{"compound": "interface between a-Ta0.6Mg0.4O1.9 and 1L MoS2", "method": "ML-r2SCAN with hybrid band edges", "remark": "a learned potential made the glass; this method failed a lab check", "electron barrier [eV]": 1.97}
{"compound": "rhombohedral B6 Ba6 Mg1 O18 Zr1", "space_group": "R-3", "method": "ML-r2SCAN meta-GGA", "mean lattice thermal conductivity with one isotope of each element at 300 K by the Boltzmann equation in r2SCAN [W/(m K)]": 1.92}